Values estimated by a neural network (not calculations)

[ML-r²SCAN+rVV10 with HSE06 band edges] cubic TiN(100) contact to rhombohedral LaAlO3(10-14) (remark: this method failed a lab check): Schottky barrier to the conduction band = 0.76 eV
[ML-r²SCAN] TaCo3 (space group Pm-3m) (remark: without LO-TO splitting): maximum zone-center phonon frequency (no LO-TO splitting) = 262 cm⁻¹
[ML-r²SCAN] BaZnBiAs (space group I4/mmm), neutral Ba vacancy, Ba-rich: defect formation energy = 3.82 eV
[ML-HSE06 with spin–orbit coupling] Hg0.25Mg0.75S0.75Te0.25–Zn0.5625Mg0.4375S0.1875Se0.8125 heterointerface on Zn0.75Cd0.25Se(001) (remark: this method failed a lab check): valence band offset (Hg0.25Mg0.75S0.75Te0.25 relative to Zn0.5625Mg0.4375S0.1875Se0.8125) = 0.38 eV